- BaMo2O7 (space group C2/c), (001) surface: ML-r²SCAN ionisation energy 7.70 eV
- Hf3Ta3As2P (space group P-62m): ML-r²SCAN predicted band gap 0.00 eV
- ZrSnO4 (space group I4_1/a), interstitial zirconium (Zr_{i}): ML-r²SCAN with HSE06 band edges (remark: further charges may be stable) trap level E_t − E_v (+/0) 4.11 eV
- amorphous Ge47Se53 (at.%): an ML model of a learned potential specific mass 4.60 g/cm³
- KNa2 (space group Fd-3m): ML-r²SCAN elastic shear modulus 3.68 GPa
- AlGaN2(0001)/Ba interface: ML-r²SCAN with HSE06 band edges (remark: this method failed a lab check) Schottky barrier to the conduction band 0.59 eV
- BaY2O4 (space group Fd-3m), lanthanum-on-yttrium substitution (LaY): ML-r²SCAN with HSE06 band edges (remark: further charges may be stable) trap level E_t − E_v (0/-) 5.05 eV
- amorphous Fe74Ca16Pd10 (at.%): ML-r²SCAN (remark: a learned potential made the glass; the modulus is about 15% above a fully relaxed glass's) elastic modulus (E) 79 GPa